A fitted model's guesses for possibly hypothetical materials (not simulated directly):

Calculations on Al2HfO7Sn (P-1, #2) with ML-hybrid DFT (HSE06) yield a predicted bandgap of 5.07 eV.
With ML-r2SCAN+rVV10 with HSE06 band edges, we obtain for the cubic NaCl(110)/cubic Si(110) heterojunction, fit 3 a ΔEv (NaCl relative to Si) of -4.28 eV.
With ML-HSE06 + spin-orbit coupling, we obtain for InxAl1−xSb (x = 0.8125)/InxAl1−xSb (x = 0.5), coherently strained to (001)-oriented GaSb (remark: this method failed a lab check) a ΔEv (In0.8125Al0.1875Sb relative to In0.5Al0.5Sb) of 0.24 eV.
With ML-DFT (r2SCAN), we obtain for ordered Hf0.5Zr0.5Ge (R-3m, #166) a predicted bandgap of 0.00 eV.
Calculations on titanium tellurite (P2_1/c, #14) with ML-DFT (r2SCAN) yield an effective mass of electrons of 2.47 m₀.
With ML-DFT (r2SCAN), we obtain for amorphous Si0.61Hf0.24Ca0.15Ox (remark: a learned potential made the glass) a zero-frequency dielectric constant of 7.6.
With ML-DFT (r2SCAN), we obtain for Ba2Li4Nb2WO12 (C2/m) an effective mass of holes of 3.4 m₀.
With ML-hybrid DFT (HSE06), we obtain for O8Sb3Sc2 (C2/m, #12) a predicted bandgap of 0.00 eV.
Calculations on In2La8Pd (Immm, #71) with ML-DFT (r2SCAN) yield a ħω_p of 2.38 eV.
With ML-r2SCAN+rVV10 with HSE06 band edges, we obtain for the tetragonal CrO2(100)/thortveitite-type In2Si2O7(110) contact (remark: this method failed a lab check) a φBn of 2.65 eV.
Calculations on ScIn(BO3)2 (R-3) with ML-hybrid DFT (HSE06) yield a predicted bandgap of 5.98 eV.
Calculations on the AuFeSn2(10-10) surface (P-3m1, #164) with an ML model of the study of adsorption in HSE06 (starting from r2SCAN+rVV10's structures) yield a sulfur adsorption energy calculated with the HSE06 hybrid functional of -0.71 eV.
With ML-r2SCAN+rVV10, we obtain for CdSe (P6222) an isotopically pure average lattice thermal conductivity at 300 K (r2SCAN, BTE) of 1.52 W/m-K.
With ML-DFT (r2SCAN), we obtain for Co3Cr2Fe3V6 (P3m1, #156) a ħω_p of 2.40 eV.
With ML-r2SCAN+rVV10, we obtain for Ga2SbAs (P-4m2) a mean linear CTE at 300 K of 6.6 ppm/K.
Calculations on LaO6RhSr3 (R-3c, #167) with ML-hybrid DFT (HSE06) yield an ion-clamped dielectric constant of 4.21.